Q: What does ML-HSE06 + spin-orbit coupling give for the Si1−xGex (x = 0.21875)–Al0.25Ga0.75As0.875P0.125 heterointerface, strained to InP (001) (remark: this method failed a lab check)?
A: The valence band lineup (Si0.78125Ge0.21875 measured from Al0.25Ga0.75As0.875P0.125) is 0.18 eV.

Task: estimate the ML-HSE06 + spin-orbit coupling result for AlAs0.875P0.125/Zn0.5Cd0.5S0.25Se0.75 on In0.125Ga0.875As(001) (remark: this method failed a lab check).
Answer: valence band lineup (AlAs0.875P0.125 measured from Zn0.5Cd0.5S0.25Se0.75) 0.48 eV

Q: What does ML-HSE06 + spin-orbit coupling give for MgS0.875Te0.125/Al0.75Ga0.25As on InP(001) (remark: this method failed a lab check)?
A: The valence band lineup (MgS0.875Te0.125 measured from Al0.75Ga0.25As) is -1.40 eV.

Q: What does ML-HSE06 + spin-orbit coupling give for the InxAl1−xAs (x = 0.375)–InxAl1−xAs (x = 0.1875) heterointerface, strained to GaAs (110) (remark: this method failed a lab check)?
A: The valence band lineup (In0.375Al0.625As measured from In0.1875Al0.8125As) is 0.20 eV.

Task: estimate the ML-HSE06 + spin-orbit coupling result for the InxGa1−xP (x = 0.4375)–GaAs1−xPx (x = 0.375) heterointerface, strained to GaAs (001) (remark: this method failed a lab check).
Answer: valence band lineup (In0.4375Ga0.5625P measured from GaAs0.625P0.375) -0.35 eV

Task: estimate the ML-HSE06 + spin-orbit coupling result for the In0.625Ga0.375As0.6875P0.3125–Ge1−xSnx (x = 0.0625) heterointerface, strained to Si0.5Ge0.5 (001) (remark: this method failed a lab check).
Answer: valence band lineup (In0.625Ga0.375As0.6875P0.3125 measured from Ge0.9375Sn0.0625) -0.63 eV

Q: What does ML-HSE06 + spin-orbit coupling give for the GaAs–In0.4375Al0.5Ga0.0625P heterointerface, strained to In0.25Ga0.75P (001) (remark: this method failed a lab check)?
A: The valence band lineup (GaAs measured from In0.4375Al0.5Ga0.0625P) is 0.82 eV.

Q: What does ML-HSE06 + spin-orbit coupling give for In0.375Ga0.625As0.625P0.375/In0.125Al0.5625Ga0.3125As0.625P0.375 on GaAs0.9375P0.0625(001) (remark: this method failed a lab check)?
A: The valence band lineup (In0.375Ga0.625As0.625P0.375 measured from In0.125Al0.5625Ga0.3125As0.625P0.375) is 0.40 eV.

Task: estimate the ML-HSE06 + spin-orbit coupling result for the In0.1875Al0.75Ga0.0625As–InxGa1−xAs (x = 0.5) heterointerface, strained to GaAs0.9375Sb0.0625 (110) (remark: this method failed a lab check).
Answer: valence band lineup (In0.1875Al0.75Ga0.0625As measured from In0.5Ga0.5As) -0.54 eV

Task: estimate the ML-HSE06 + spin-orbit coupling result for Cd0.25Mg0.75S0.1875Se0.8125/Al0.4375Ga0.5625As0.3125Sb0.6875 on GaAs(001) (remark: this method failed a lab check).
Answer: valence band lineup (Cd0.25Mg0.75S0.1875Se0.8125 measured from Al0.4375Ga0.5625As0.3125Sb0.6875) -2.19 eV

Task: estimate the ML-HSE06 + spin-orbit coupling result for the In0.5625Al0.1875Ga0.25Sb–InSb heterointerface, strained to InAs0.3125Sb0.6875 (001) (remark: this method failed a lab check).
Answer: valence band lineup (In0.5625Al0.1875Ga0.25Sb measured from InSb) -0.15 eV

Task: estimate the ML-HSE06 + spin-orbit coupling result for the InxGa1−xAs (x = 0.875)–Ge heterointerface, strained to InP (110) (remark: this method failed a lab check).
Answer: valence band lineup (In0.875Ga0.125As measured from Ge) -0.46 eV

Task: estimate the ML-HSE06 + spin-orbit coupling result for the InP–In0.6875Ga0.3125As0.9375Sb0.0625 heterointerface, strained to InP (001) (remark: this method failed a lab check).
Answer: valence band lineup (InP measured from In0.6875Ga0.3125As0.9375Sb0.0625) -0.59 eV

Task: estimate the ML-HSE06 + spin-orbit coupling result for the Si0.25Ge0.6875Sn0.0625–Si0.4375Ge0.46875Sn0.09375 heterointerface, strained to Si (001) (remark: this method failed a lab check).
Answer: valence band lineup (Si0.25Ge0.6875Sn0.0625 measured from Si0.4375Ge0.46875Sn0.09375) 0.12 eV

Task: estimate the ML-HSE06 + spin-orbit coupling result for InAs0.75P0.25/In0.25Al0.75As0.6875Sb0.3125 on InP(001) (remark: this method failed a lab check).
Answer: valence band lineup (InAs0.75P0.25 measured from In0.25Al0.75As0.6875Sb0.3125) 0.00 eV

Task: estimate the ML-HSE06 + spin-orbit coupling result for Zn0.3125Cd0.6875Te/Cd0.6875Mg0.3125S0.25Te0.75 on CdTe(001) (remark: this method failed a lab check).
Answer: valence band lineup (Zn0.3125Cd0.6875Te measured from Cd0.6875Mg0.3125S0.25Te0.75) 0.27 eV

Task: estimate the ML-HSE06 + spin-orbit coupling result for the Ge–In0.0625Ga0.9375As0.6875Sb0.3125 heterointerface, strained to Ge (110) (remark: this method failed a lab check).
Answer: valence band lineup (Ge measured from In0.0625Ga0.9375As0.6875Sb0.3125) 0.07 eV

Q: What does ML-HSE06 + spin-orbit coupling give for InAs/In0.25Al0.75As0.1875Sb0.8125 on In0.25Al0.75Sb(001) (remark: this method failed a lab check)?
A: The valence band lineup (InAs measured from In0.25Al0.75As0.1875Sb0.8125) is -0.12 eV.

Task: estimate the ML-HSE06 + spin-orbit coupling result for the InAs1−xPx (x = 0.8125)–MgS1−xSex (x = 0.5625) heterointerface, strained to Ge (110) (remark: this method failed a lab check).
Answer: valence band lineup (InAs0.1875P0.8125 measured from MgS0.4375Se0.5625) 1.88 eV

Q: What does ML-HSE06 + spin-orbit coupling give for the AlAs–In0.125Al0.75Ga0.125As0.875P0.125 heterointerface, strained to Ge (110) (remark: this method failed a lab check)?
A: The valence band lineup (AlAs measured from In0.125Al0.75Ga0.125As0.875P0.125) is -0.13 eV.

Task: estimate the ML-HSE06 + spin-orbit coupling result for the Al0.375Ga0.625As0.75P0.25–InP heterointerface, strained to Al0.0625Ga0.9375As (110) (remark: this method failed a lab check).
Answer: valence band lineup (Al0.375Ga0.625As0.75P0.25 measured from InP) -0.08 eV

Q: What does ML-HSE06 + spin-orbit coupling give for the Si1−xGex (x = 0.71875)–HgxZn1−xS (x = 0.4375) heterointerface, strained to Ge (110) (remark: this method failed a lab check)?
A: The valence band lineup (Si0.28125Ge0.71875 measured from Hg0.4375Zn0.5625S) is 1.38 eV.

Task: estimate the ML-HSE06 + spin-orbit coupling result for the AlxGa1−xN (x = 0.5625)–In0.25Al0.625Ga0.125N heterointerface, strained to GaN (0001) (remark: this method failed a lab check).
Answer: valence band lineup (Al0.5625Ga0.4375N measured from In0.25Al0.625Ga0.125N) -0.22 eV

Q: What does ML-HSE06 + spin-orbit coupling give for the Hg0.3125Zn0.6875S0.1875Se0.8125–AlSb heterointerface, strained to InP (001) (remark: this method failed a lab check)?
A: The valence band lineup (Hg0.3125Zn0.6875S0.1875Se0.8125 measured from AlSb) is -1.09 eV.